These calculated values have been blurred a little, so none is exact

According to approximate HSE06, a lanthanum vacancy adjacent to hydrogen at an interstitial site (V_La–H_i) in hexagonal lanthanum oxide has an E_bind for (V_La-H_i)′′ formed from V_La′′′ + H_i^{•} (positive if bound) of 1.37 eV.
According to approximate HSE06, scandium at the hafnium position (Sc_Hf) in hafnium oxide [Pca21] (remark: the host may rearrange around Sc_Hf(+1)) has a (+1/0) CTL above the VBM of 0.17 eV.
According to approximate HSE06, an oxygen vacancy adjacent to hydrogen at an interstitial site (V_O–H_i) in rutile titanium dioxide [P42/mnm] (remark: sensitive to the host's soft mode; the atom fills the vacancy) has an E_bind for neutral defects (positive if bound) of 0.22 eV.
At the approximate HSE06 level, sulfur at the phosphorus position adjacent to tin at the indium position (S_P–Sn_In) in zinc-blende indium phosphide [F-43m] shows an E_bind for n-type limit, EF = Ec (positive if bound) of -0.09 eV.
According to approximate HSE06, N on O's site next to N on O's site in InGaZnO4 [P2/m] (an ordered alloy) has an E_bind for neutral defects (positive if bound) of -0.45 eV.
At the approximate HSE06 level, C on S's site next to O on S's site in 2H-WS2 [P63/mmc] (remark: C_S–O_S(0) has its parts in two layers; C_S–O_S(-1) has its parts in two layers) shows a (0/-1) CTL above the VBM of 0.47 eV.
At the approximate r²SCAN level, interstitial gold diffusion in zircon-type hafnium silicate (q = +1) shows a migration barrier Em in the [0 0 1] direction of 0.09 eV.
At the approximate HSE06 level, hafnium at the aluminum position adjacent to silicon at the aluminum position (Hf_Al–Si_Al) in alpha-alumina shows an E_bind for neutral defects (positive if bound) of 3.32 eV.
At the approximate HSE06 level, Y on Zr's site next to Y on Zr's site in monoclinic ZrO2 [P21/c] (remark: the host may rearrange around Y_Zr–Y_Zr(+2); the host may rearrange around Y_Zr–Y_Zr(+1)) shows a (+2/+1) CTL above the VBM of 0.49 eV.
According to approximate HSE06, magnesium at the gallium position adjacent to manganese at the gallium position (Mg_Ga–Mn_Ga) in wurtzite gallium nitride has a (+1/0) CTL above the VBM of 1.41 eV.
At the approximate HSE06 level, interstitial tin diffusion in diamond-cubic carbon (q = +2) (remark: r2SCAN's barrier changed by -0.55 eV from the smaller supercell to the larger, so it may not be converged in the cell's size; In r2SCAN a form with the displaced host atom further from the guest, or the host further rearranged, lies up to 0.5 eV below the lowest compact form) shows a 3D migration barrier of 4.62 eV.
According to approximate HSE06, indium on a lattice site adjacent to silicon on a lattice site (In_Ge–Si_Ge) in germanium-I has an E_bind for (In_Ge-Si_Ge)′ formed from In_Ge′ + Si_Ge^{×} (positive if bound) of -0.09 eV.
According to approximate r²SCAN, interstitial hydrogen diffusion in ordered ferroelectric HZO (q = -1) has a migration barrier Em in the [0 0 1] direction of 0.81 eV.
At the approximate HSE06 level, aluminum at the tin position adjacent to aluminum at the tin position (Al_Sn–Al_Sn) in rutile tin dioxide shows an E_bind for (Al_Sn-Al_Sn)′′ formed from Al_Sn′ + Al_Sn′ (positive if bound) of -0.51 eV.
According to approximate HSE06, magnesium at the boron position adjacent to hydrogen at an interstitial site (Mg_B–H_i) in c-boron nitride has a (+1/0) CTL above the VBM of -0.39 eV.
According to approximate HSE06, carbon at the oxygen position adjacent to hydrogen at an interstitial site (C_O–H_i) in bixbyite indium oxide (remark: C_O–H_i(+7) may not be converged; the host may rearrange around C_O–H_i(+5); C_O–H_i(+5) may not be converged) has a (+7/+5) CTL above the VBM of 1.21 eV.